HfAl3 (I4/mmm) was studied in ML-r2SCAN meta-GGA, where its reflectance at 450 nm equals 57 %. Within ML-r2SCAN meta-GGA, RuRhIn<sub>2</sub> (P4/mmm) is found to have a reflectance at 450 nm of 44 %. Within ML-r2SCAN meta-GGA, CsNa2Si17 (Fd-3m) is found to have a reflectance at 450 nm of 38 %. Within ML-r2SCAN meta-GGA, ZrRhIr<sub>2</sub> (P4/mmm) is found to have a reflectance at 450 nm of 53 %.